Estimates, from a fitted model

For each compound: ML-estimated transverse acoustic velocity [km s⁻¹]; ML-estimated volume per atom [Å^3]; ML-estimated room-temperature thermal conductivity [W/mK]; ML-estimated bulk modulus B [GPa]
Co₃Si₄Pt | 3.48 12.02 4.17 210
OsPdSe | 2.19 16.46 9.7 173
PtSeO (P2₁3, #198) | 1.91 16.07 9.6 78
ZnTiTa₂Sb₂ | 2.70 18.50 13.8 130
DyFeMo | 2.10 18.03 7.4 118
Ce₂CSe | 2.51 23.0 3.33 86
CrGeO₃ | 3.70 11.15 8.3 131
Cs₃Cr₂F₉ | 1.77 18.87 1.11 23.4
V₂CRh | 3.79 11.48 24.4 239
CrCaH₄O₆ | 2.59 10.68 2.20 39.4
SrSc₂Be₂As₄ | 3.20 19.49 2.71 67
CdSnSb2 | 1.82 33.9 3.41 47.9
Na₂Mo₂O₇ | 2.49 14.08 2.18 42.5
Ba₀.₈₃Sr₀.₁₇MnO₃ | 3.02 13.03 2.28 110
Zn₁.₂₅Cd₀.₇₅Si₀.₇₉Sn₀.₂Sb₀.₀₁ | 2.38 19.48 8.8 66
CsVAs₃HO₁₀ | 2.59 14.78 1.69 41.7